# Properties predicted by machine learning for materials that may not exist

## monoclinic Zn3(PO4)2·H2O (space group #14), (010) surface
ML-r2SCAN results
E_vac − E_VBM: 7.22 eV

## Rb3SF (space group Pm-3m), (100) surface
ML-r2SCAN+rVV10 results
E_vac − E_VBM: 2.47 eV